* RhAsS in P213: ML-DFT (r2SCAN) vibrational energy at 0 K 46 meV atom⁻¹
* Ho$_{2}$MgSi$_{2}$ in No. 127: ML-DFT (r2SCAN) vibrational energy at 0 K 37 meV atom⁻¹